Surrogate-model predictions

At the ML-estimated HSE level, a pair made of a substitutional As dopant and a substitutional vanadium dopant in diamond cubic silicon in Fd-3m, No. 227 (remark: shallow levels aren't counted) shows a donor level (+1/0) below Ec of 0.69 eV.

According to estimated HSE, the P-Ti pair (P_Al–Ti_Al) in alpha-aluminum oxide in R-3c, No. 167 (remark: shallow levels aren't counted) has a triple acceptor level (-2/-3) below Ec of 1.33 eV.

At the surrogate r²SCAN level, diffusion of As-site F via As vacancies in ordered In0.5Ga0.5As in P-4m2, No. 115 (ordered zinc-blende, q = +3) shows a migration barrier of 2.2 eV.

According to ML-predicted HSE, the Br-P pair (Br_Te–P_Te) in sphalerite-type cadmium telluride has an E_bind (Fermi level at the conduction band minimum, positive if bound) of 0.38 eV.

According to surrogate HSE, F on S's site next to Se on S's site in 2H-WS2 in P63/mmc has an E_bind (neutral pair from neutral constituents, positive if bound) of 0.09 eV.

According to ML-predicted HSE, the As-Li pair (As_Ga–Li_i) in cubic gallium arsenide has an E_bind ((As_Ga–Li_i) (q = +2) formed from As_Ga (q = +1) + Li_i (q = +1), positive if bound) of -0.3 eV.

At the ML-r²SCAN level, As migration by the vacancy mechanism in Al in Fm-3m (fcc, on Al's site, paired with a vacancy of Al) shows a migration barrier of 0.83 eV.

According to surrogate HSE, the P-Cu pair (P_O–Cu_i) in sinoite (disilicon dinitride oxide) has an E_bind ((P_O–Cu_i) (q = +3) formed from P_O (q = +1) + Cu_i (q = +2), positive if bound) of -0.45 eV.

According to estimated HSE, the Al-C pair (Al_Si–C_O) in zircon-type ZrSiO4 (remark: shallow levels aren't counted) has a triple donor level (+3/+2) above Ev of 2.93 eV.

At the ML-HSE level, Se on N's site next to interstitial vanadium (V, which isn't a vacancy) in wurtzite GaN in P63mc shows an E_bind ((Se_N–vanadium_i) (q = +3) formed from Se_N (q = +1) + vanadium_i (q = +2), positive if bound) of -0.97 eV.

At the ML-predicted r²SCAN level, Ge migration by the interstitial mechanism in Sc2O3 in Ia-3 (bixbyite, charge +4) shows a migration barrier of 2.01 eV.

At the ML-estimated HSE level, the C-W pair (C_O–W_Zr) in monoclinic zirconium dioxide shows an E_bind ((C_O–W_Zr) (q = -2) formed from C_O (q = -2) + W_Zr (q = 0), positive if bound) of 0.54 eV.

At the estimated HSE level, K on Ge's site next to interstitial F in alpha-quartz GeO2 in P3121 shows an E_bind ((K_Ge–F_i) (q = -2) formed from K_Ge (q = -1) + F_i (q = -1), positive if bound) of 1.24 eV.

According to surrogate HSE, Fe on Al's site next to Mn on Al's site in wurtzite AlN in P63mc has an E_bind ((Fe_Al–Mn_Al) (q = +2) formed from Fe_Al (q = 0) + Mn_Al (q = +2), positive if bound) of -0.01 eV.

According to ML-estimated HSE, the Sn-Te pair (Sn_Ca–Te_F) in α-calcium fluoride (remark: shallow levels aren't counted) has a transition level (+1/-1) above Ev of 6.07 eV.

According to surrogate HSE, the Pt-Sc pair (Pt_C–Sc_Si) in 4H-silicon carbide has an E_bind ((Pt_C–Sc_Si) (q = +2) formed from Pt_C (q = +2) + Sc_Si (q = 0), positive if bound) of 1.9 eV.

According to estimated r²SCAN, interstitial Pt (Pt_i) diffusion in gallium(III) oxide in C2/m, No. 12 (β-phase, q = +4) has a migration barrier of 1.56 eV.

According to ML-r²SCAN, interstitial Si (Si_i) diffusion in boron arsenide in F-43m, No. 216 (zinc-blende, q = +2) has a migration barrier of 1.57 eV.

According to ML-predicted HSE, the Cl-Mg pair (Cl_Se–Mg_W) in 2H-tungsten diselenide has an E_bind ((Cl_Se–Mg_W) (q = 0) formed from Cl_Se (q = +1) + Mg_W (q = -1), positive if bound) of 1.45 eV.

According to ML-predicted HSE, the Zn-Cu pair (Zn_C–Cu_i) in cubic diamond (carbon) (remark: shallow levels aren't counted) has an acceptor level (0/-1) above Ev of 1.9 eV.

At the estimated HSE level, the B-vacancy pair (B_Si–Vac_Si) in alpha-quartz silica shows an E_bind ((B_Si–Vac_Si) (q = -5) formed from B_Si (q = -1) + Vac_Si (q = -4), positive if bound) of -2.08 eV.

At the surrogate HSE level, the Cr-H pair (Cr_i–H_i) in zinc-blende indium phosphide in F-43m, No. 216 (remark: shallow levels aren't counted) shows a donor level (+1/0) above Ev of 1.28 eV.

At the ML-predicted HSE level, the Ag-Y pair (Ag_In–Y_In) in cubic indium(III) oxide shows an E_bind (neutral pair from neutral constituents, positive if bound) of 0.12 eV.

At the ML-estimated r²SCAN level, diffusion of Ni-site Ga via Ni vacancies in nickel disilicide in Fm-3m, No. 225 (fluorite-type) shows a migration barrier of 3.45 eV.

At the ML-HSE level, the Y-Zn pair (Y_Ga–Zn_Ga) in IGZO in P2/m, No. 10 (atomically ordered alloy) shows an E_bind (neutral pair from neutral constituents, positive if bound) of 0.15 eV.

At the ML-HSE level, the Sc-Ta pair (Sc_Hf–Ta_Hf) in monoclinic hafnia shows an E_bind ((Sc_Hf–Ta_Hf) (q = 0) formed from Sc_Hf (q = -1) + Ta_Hf (q = +1), positive if bound) of 0.29 eV.

According to ML-predicted r²SCAN, diffusion of S-site F via S vacancies in zinc sulphide in F-43m, No. 216 (zinc-blende, q = +1) has a migration barrier of 2.46 eV.

According to ML-estimated r²SCAN, interstitial Ge (Ge_i) diffusion in copper(I) oxide in Pn-3m, No. 224 (cuprite, q = +4) has a migration barrier of 0.99 eV.

According to surrogate HSE, the As-N pair (As_S–N_i) in 2H-molybdenum disulphide (remark: shallow levels aren't counted) has a donor level (+1/0) above Ev of 0.07 eV.

According to ML-estimated HSE, the C-Ga pair (C_Si–Ga_Ge) in zinc-blende Si0.5Ge0.5 (atomically ordered alloy) has an E_bind ((C_Si–Ga_Ge) (q = -1) formed from C_Si (q = 0) + Ga_Ge (q = -1), positive if bound) of 0.24 eV.

At the estimated r²SCAN level, Ge migration by the interstitial mechanism in GaP in F-43m (zinc-blende, charge +2) shows a migration barrier of 1.36 eV.

At the ML-predicted HSE level, the La-vacancy pair (La_Ti–Vac_Ti) in rutile (titanium dioxide) shows an E_bind ((La_Ti–Vac_Ti) (q = -1) formed from La_Ti (q = -1) + Vac_Ti (q = 0), positive if bound) of 0.59 eV.